These calculated values have been blurred a little, so none is exact.

Q: What is the approximate HSE06 hybrid DFT pairing energy (Mg_Hf²⁻ + N_O⁵⁺ -> (Mg_Hf-N_O)³⁺, energy cost of separating the pair) for a magnesium-for-hafnium substitution neighboring a nitrogen-for-oxygen substitution in monoclinic ordered Hf0.5Zr0.5O2 (#7, ordered mixed crystal) (remark: the host may rearrange around N_O(+5); N_O(+5) may not be converged)? A: about 3.50 eV.
For a tungsten-for-hafnium substitution neighboring a zirconium-for-hafnium substitution in monoclinic hafnium dioxide (#14), the pairing energy (W_Hf⁰ + Zr_Hf⁰ -> (W_Hf-Zr_Hf)⁰, energy cost of separating the pair) expected from approximate PBE0 is -0.24 eV.
When a carbon-for-nitrogen substitution neighboring a titanium-for-aluminum substitution in aluminium nitride (remark: C_N–Ti_Al(+4) may not be converged) is treated with approximate r2SCAN meta-GGA, the pairing energy (C_N³⁺ + Ti_Al¹⁺ -> (C_N-Ti_Al)⁴⁺, energy cost of separating the pair) is -0.9 eV.
The approximate HSE06 hybrid DFT functional places the pairing energy (C_N³⁺ + V_Ga¹⁺ -> (C_N-V_Ga)⁴⁺, energy cost of separating the pair) for a carbon-for-nitrogen substitution neighboring a gallium-site vacancy in gallium(III) nitride (remark: C_N–v_Ga(+4) can rearrange into a lower defect; C_N–v_Ga can rearrange into a lower defect; the host may rearrange around C_N(+3)) at about 6.1 eV.
